In place of calculations or measurements, all entries below give a machine-learned model's estimate of what the named method would yield. Some random noise has been added.

In this work, the work of separation (relaxed separated slabs minus the joined interface, per unit area, with the impurity on its preferred side) for Mo-ended A15-type Mo3Si(001) coated with CoAl(110), with 7.7e14 atoms/cm² of S at the boundary (remark: this method has passed no lab check, and failed one on pairs that react) at the surrogate r2SCAN+rVV10 level is 2.03 J/m2.
Within surrogate r2SCAN, the relaxed film-substrate work of separation for Ir(001) on rock salt-type VN(110) with a sheet density of 7.7e14 S atoms per cm² between them (remark: not checked against measurements) comes to about 1.1 J/m².
With exchange and correlation described by surrogate r2SCAN, the separation energy per unit area (after relaxation, impurity kept on the side that minimizes the energy) for Cu(111) on VB(101) (CrB structure) with 5.9e14 atoms/cm² of Cl where the two meet (remark: not checked against measurements) is about 0.5 J/m2.
Question: For the Rh(001)/spinel-type ZnGa2O4(001) boundary decorated with 8.7e14 P atoms per square centimetre (remark: not checked against measurements), what is the relaxed work of separation (impurity left on the energetically preferred surface) in surrogate r2SCAN? Answer: about 0.5 J/m2.
The value we adopt for the surrogate r2SCAN+rVV10 work of separation after relaxation of the NiAl(110)-on-HfN(001) (rock salt structure) interface carrying S at 5.5 atoms per nm² (remark: this method has passed no lab check, and failed one on pairs that react) is 1.67 J/m².
For C40-type NbSi2(11-21) covered first with 12.9 Zr atoms per square nanometre and then with Au(111) (remark: not checked against measurements), the work of separation at the surrogate r2SCAN level of theory is about 3.4 J/m2.
If surrogate r2SCAN is used for Cu(111)/Ta-ended ε-Fe2N-type Ta2N(0001) with 0.15 ML of F between film and substrate (remark: not checked against measurements), the resulting work of separation (relaxed, with the impurity staying on whichever surface gives the lower energy) is about 2.46 J/m2.
Surrogate r2SCAN+rVV10 predicts the relaxed film-substrate work of separation for Nb(110) bonded to Ru-ended RuSi(111) (caesium chloride structure) with Cr at an areal density of 6.0 nm^-2 in between (remark: this method has passed no lab check, and failed one on pairs that react) to be about 4.7 J/m2.
Property: interfacial work of separation (both surfaces relaxed, impurity retained by the one that binds it more strongly); system: MgF2(110) (rutile structure) coated with Ag(001), with 1/4 ML of O at the boundary (remark: not checked against measurements); surrogate r2SCAN value: 0.7 J/m2.
Turning to the W(110)/MoSi2(101) (molybdenum disilicide structure) interface with Cl at 2/3 monolayer coverage (remark: this method has passed no lab check, and failed one on pairs that react), the surrogate r2SCAN+rVV10 relaxed separation work (lower of the values for leaving the impurity on the film or on the substrate) amounts to 0.5 J/m2.
Our surrogate r2SCAN+rVV10 estimate of the relaxed separation work for rutile-type ZnF2(110) coated with Fe(110), with an amount of P equivalent to 2/3 ML at the boundary (remark: this method failed a lab check: a work of adhesion's change between two substrates) is 0.54 J/m2.
